A fitted model's guesses for known or invented materials (not calculations):

When the GaP(110) (F4̄3m)/CuGaTe₂(110) (I4̄2d) heterointerface is calculated with ML-r2SCAN+rVV10 with HSE06 band edges, the barrier height for holes going from the film to the substrate is -0.53 eV.